Estimates from a network trained on simulations for possibly hypothetical materials (not calculations)

ML-r²SCAN gives amorphous tungsten-niobium-boron (79 at.% W, 13 at.% Nb and 8 at.% B) (remark: a learned potential made the glass; the modulus is about 15% above a fully relaxed glass's) a Young's modulus of 220 GPa.
ML-r2SCAN+rVV10 gives amorphous Sr24Hf17.4O58.7 (remark: a learned potential made the glass) a Young's modulus of 76 GPa.